# ML estimates

ML-r2SCAN+rVV10 with HSE06 band edges gives Fm-3m Al(100) on I-42m NiGe3As4(100) (remark: this method failed a lab check) a Schottky barrier height for electrons of 0.41 eV.